| compound | method | remark | unrelaxed work of separation [J/m²] |
|---|---|---|---|
| crystalline HfN/a-Al₂O₃, with 7 O/nm² at the interface | ML-r²SCAN | a learned potential made the glass | 4.8 |